Within an ML model of the study of adsorption in HSE06 (starting from r2SCAN's structures), the (001) surface of Ta4MoC4 (I4/m) is found to have an energy of fluorine adsorption with the Heyd–Scuseria–Ernzerhof (HSE06) functional of -1.17 eV.
Within ML-r2SCAN+U, Fr₂CsCrF₆ (C2/m, monoclinic) is found to have a m_h* of 48 m_0.